# Properties predicted by machine learning for real and hypothetical materials

With an ML model of the study of a defect (r²SCAN, against HSE06's band edges), we obtain for interstitial O in platinum monosulfide [P4_2/m, tetragonal] (remark: further charges may be stable) a ΔE_f of the defect at midgap under optimal growth conditions for its formation of 2.38 eV.
With ML-r²SCAN+rVV10 with HSE06 band edges, we obtain for antisite In on the Ba sublattice in AgBa2InSe4 [Cm, monoclinic] (in the growth that favours it most) (remark: further charges may be stable) a defect formation energy with E_F halfway between the VBM and CBM of 0.94 eV.
With ML-r²SCAN+rVV10 with HSE06 band edges, we obtain for Ho incorporated on the Ga sublattice in ordered GaSb0.75As0.25 [I-42m, tetragonal] (in the growth that favours it most) (remark: further charges may be stable) a defect formation energy with E_F halfway between the VBM and CBM of 2.26 eV.
With ML-r²SCAN with HSE06 band edges, we obtain for N incorporated on the O sublattice in triclinic magnesium pyroborate (in the growth that favours it most) (remark: further charges may be stable) a defect formation energy with E_F halfway between the VBM and CBM of 1.61 eV.
With ML-r²SCAN with HSE06 band edges, we obtain for Mg on Ga's site in Sr6Y2Ga4O15 [C2] (in the growth that favours it most) (remark: further charges may be stable) a defect formation energy with E_F halfway between the VBM and CBM of 0.27 eV.
Calculations on Pa vacancy in NaNiPaSe3 [Cmcm] (in the growth that favours it most) with ML-r²SCAN+rVV10 with HSE06 band edges (remark: further charges may be stable) yield a defect formation energy with E_F halfway between the VBM and CBM of 1.86 eV.
Calculations on Pb incorporated on the Bi sublattice in Bi14O24S [Cm, monoclinic] with an ML model of the study of a defect (r²SCAN, against HSE06's band edges) (remark: further charges may be stable) yield a ΔE_f of the defect at midgap under optimal growth conditions for its formation of 0.08 eV.
With ML-r²SCAN+rVV10 with HSE06 band edges, we obtain for Si on Bi's site in BiInTeS2 [P21/m] (in the growth that favours it most) (remark: further charges may be stable) a defect formation energy with E_F halfway between the VBM and CBM of 1.13 eV.
With ML-r²SCAN+rVV10 with HSE06 band edges, we obtain for a vacant As site in AlAs3Ba3Sb4Si2 [Pmc2_1, orthorhombic] (in the growth that favours it most) (remark: further charges may be stable) a defect formation energy with E_F halfway between the VBM and CBM of 1.33 eV.
With an ML model of the study of a defect (r²SCAN, against HSE06's band edges), we obtain for interstitial B in OSeZr [P2_13, cubic] (remark: further charges may be stable) a ΔE_f of the defect at midgap under optimal growth conditions for its formation of 3.52 eV.
With an ML model of the study of a defect (r²SCAN, against HSE06's band edges, with one trapped carrier's self-interaction removed), we obtain for N incorporated on the Te sublattice in lanthanum oxytelluride [I4/mmm, tetragonal] (remark: further charges may be stable) a ΔE_f of the defect at midgap under optimal growth conditions for its formation of 2.19 eV.
Calculations on C incorporated on the O sublattice in lanthanum tantalate [P2_1/c, monoclinic] (in the growth that favours it most) with ML-r²SCAN with HSE06 band edges (remark: further charges may be stable) yield a defect formation energy with E_F halfway between the VBM and CBM of 2.44 eV.
With ML-r²SCAN with HSE06 band edges, we obtain for interstitial Dy in Na2Dy3HO6 [Pca21] (in the growth that favours it most) (remark: further charges may be stable) a defect formation energy with E_F halfway between the VBM and CBM of 4.84 eV.
With an ML model of the study of a defect (r²SCAN+rVV10, against HSE06's band edges), we obtain for Li incorporated on the Zn sublattice in As2Na2SrZn [Pmc2_1, orthorhombic] (remark: further charges may be stable) a ΔE_f of the defect at midgap under optimal growth conditions for its formation of -0.04 eV.
Calculations on Cu incorporated on the Ga sublattice in gallium tantalate [Pnc2, orthorhombic] with an ML model of the study of a defect (r²SCAN, against HSE06's band edges, with one trapped carrier's self-interaction removed) (remark: further charges may be stable) yield a ΔE_f of the defect at midgap under optimal growth conditions for its formation of 0.53 eV.
Calculations on antisite Mg on the Zn sublattice in ordered Mg0.5Zn0.5S [I-42d, tetragonal] (in the growth that favours it most) with ML-r²SCAN with HSE06 band edges (remark: further charges may be stable) yield a defect formation energy with E_F halfway between the VBM and CBM of 0.02 eV.
With ML-r²SCAN with HSE06 band edges, we obtain for a vanadium self-interstitial in neodymium vanadate [I4_1/a, tetragonal] (in the growth that favours it most) (remark: further charges may be stable) a defect formation energy with E_F halfway between the VBM and CBM of -0.06 eV.
Calculations on Al on In's site in AgZn2InS4 [I-42m] (in the growth that favours it most) with ML-r²SCAN with HSE06 band edges (remark: further charges may be stable) yield a defect formation energy with E_F halfway between the VBM and CBM of -0.01 eV.
Calculations on Sc incorporated on the Ba sublattice in B2Ba2MgO6 [C2/m, monoclinic] with an ML model of the study of a defect (r²SCAN, against HSE06's band edges) (remark: further charges may be stable) yield a ΔE_f of the defect at midgap under optimal growth conditions for its formation of 1.44 eV.
Calculations on Al incorporated on the Ge sublattice in AsGe2Hg2P3 [C2, monoclinic] (in the growth that favours it most) with ML-r²SCAN with HSE06 band edges (remark: further charges may be stable) yield a defect formation energy with E_F halfway between the VBM and CBM of 0.55 eV.
With ML-r²SCAN+rVV10 with HSE06 band edges, we obtain for antisite B on the H sublattice in B18H16S2 [P2_1/c, monoclinic] (in the growth that favours it most) (remark: further charges may be stable) a defect formation energy with E_F halfway between the VBM and CBM of 1.85 eV.
Calculations on Bi incorporated on the S sublattice in Nb2PRbS10 [Pc, monoclinic] (in the growth that favours it most) with ML-r²SCAN with HSE06 band edges (remark: further charges may be stable) yield a defect formation energy with E_F halfway between the VBM and CBM of 1.71 eV.
With ML-r²SCAN with HSE06 band edges, we obtain for a vacant Gd site in Au2Ba5Gd14O36Sr7 [P-1, triclinic] (in the growth that favours it most) (remark: further charges may be stable) a defect formation energy with E_F halfway between the VBM and CBM of 2.08 eV.
Calculations on Br on Te's site in GeTe [R3m] (in the growth that favours it most) with ML-r²SCAN+rVV10 with HSE06 band edges (remark: further charges may be stable) yield a defect formation energy with E_F halfway between the VBM and CBM of 1.11 eV.